ML estimates for materials that may not exist.

Formula, Space group, Method, Static dielectric constant
RbAl3(SO4)2(OH)6, R-3m, ML-r2SCAN meta-GGA, 6.05
CaSrNF, R3m, ML-r2SCAN meta-GGA, 16.2
TaV2CuSnO10, C2/m, ML-HSE06 hybrid DFT, 13.9
Zr3Si2Hg9O19, P21, ML-r2SCAN0, 14.0
Bi2MgPdO6, P21/c, ML-r2SCAN meta-GGA, 34.8
Li2NiZrO4, Cm, ML-r2SCAN+U and HSE06, 21.6
La10Zn2Po2S19, P63cm, ML-HSEsol, 20.2
GeP2O6F2, P-3, ML-r2SCAN and r2SCAN+rVV10, 5.03
Ba2Ag2SeTe2, C2/m, ML-r2SCAN and r2SCAN+rVV10, 14.2
La2AsIrPd2O12, C2/m, ML-r2SCAN+U and HSE06, 16.9
C7H11N3O3, P-1, ML-r2SCANh, 3.97
ZrTiBiWO8, R3, ML-r2SCAN+U and HSE06, 58.2
CaWO4, P4/nbm, ML-r2SCAN meta-GGA, 11.2
Cs2NiInO4, Cmc21, ML-r2SCAN+U and PBEsol+U, 10.4
YHo3S6, P21/m, ML-r2SCAN meta-GGA, 15.6
Si3Ir2S3, R-3, ML-r2SCAN+rVV10, 14.5
BaCa2Al2As4, C2/m, ML-HSE06 hybrid DFT, 17.3
GdFeO3, Pnma, ML-r2SCAN and HSE06, 25.4
Dy2O3, P-3m1, ML-r2SCAN0, 17.1
LuNbO4, I41/a, ML-r2SCAN meta-GGA, 21.2
NaYW2O8, P2/c, ML-r2SCAN meta-GGA, 12.4
La4N2TeSe2, R32, ML-r2SCAN+rVV10 and HSE06, 19.4
Tl4Zn2B3AsO10, P1, ML-r2SCAN meta-GGA, 11.9
BPS4, I-4, ML-r2SCAN meta-GGA, 7.2
Pb2MnMoO6, I4/m, ML-r2SCAN+U and HSE06, 81
La2MgO4, I4/mmm, ML-r2SCAN+U and HSE06, 41.6
KSr4V3O12, I-42d, ML-r2SCAN meta-GGA, 11.3
SbMoNO6, R-3c, ML-r2SCAN+U and HSE06, 21.6
pyrochlore Cd2Ru2O7, -, ML-DFT (PBEsol), 52.7
Ra2HfTiO6, Fm-3m, ML-r2SCAN and r2SCAN+rVV10, 73
SrMn3V3Cu4AsO24, C2, ML-r2SCAN and HSE06, 15.0
Na5Ga2RhF14, Amm2, ML-r2SCAN meta-GGA, 6.29